Estimated by a model fitted to DFT

α-quartz SiO2 (P3221), 1NN complex of the Cr interstitial with a single Si vacancy by surrogate HSE06 (remark: shallow levels aren't counted) => 0/-1 ionization level above the VBM 4.23 eV
wurtzite AlN (P63mc), substitutional Be on the Al site and substitutional Si on the N site side by side by estimated HSE06 (remark: shallow levels aren't counted) => transition level above valence band (0/-1) 2.91 eV
bixbyite Y2O3, Be_Y-N_O pair by ML-estimated HSE06 (remark: shallow levels aren't counted) => ε(+1/-1) − E_V 2.56 eV
orthorhombic Si2N2O, substitutional Ti on the Si sublattice paired with a missing Si atom by ML-predicted HSE06 (remark: shallow levels aren't counted) => +1/0 charge-state transition energy above the VBM 1.09 eV
sphalerite ZnTe, Hf on Zn's site next to Si on Zn's site by ML-HSE06 (remark: shallow levels aren't counted) => location of ε(+2/0) above the valence band edge 1.43 eV
Hf0.5Zr0.5O2 in hafnia's polar orthorhombic form, with Hf and Zr in alternate (001) planes, substitutional Na on the Hf sublattice paired with a Sr_Hf substitution by ML-HSE06 (remark: shallow levels aren't counted) => ε(0/-1) − E_V 1.02 eV
InGaZnO4 (P2/m), 1NN complex of the Ba_In substitutional defect with substitutional Sn on the In site, an ordered alloy by surrogate HSE06 (remark: shallow levels aren't counted) => E(+1/0) − E_VBM 0.49 eV
β-Ga2O3, complex of Be in place of one Ga atom and a Ga atom occupying an O site by ML-HSE06 (remark: shallow levels aren't counted) => +2/0 level relative to the VBM 3.14 eV
2H-MoS2, complex of a C atom occupying a S site and a Mg atom occupying a Mo site by surrogate HSE06 (remark: shallow levels aren't counted) => transition level above valence band (0/-1) 0.67 eV
monoclinic HfO2, niobium substituting for hafnium next to an extra, interstitial fluorine atom by surrogate HSE06 (remark: shallow levels aren't counted) => location of ε(+1/0) above the valence band edge 0.9 eV
hafnon (HfSiO4), In on the Hf sublattice next to In at a site normally held by Si by surrogate HSE06 (remark: shallow levels aren't counted) => thermodynamic charge transition level (0/-1) from the valence band 0.83 eV
rutile TiO2 (P42/mnm), first-neighbour pair formed by S on the O sublattice and interstitial H by ML-predicted HSE06 (remark: shallow levels aren't counted) => location of ε(+7/+5) above the valence band edge 1.12 eV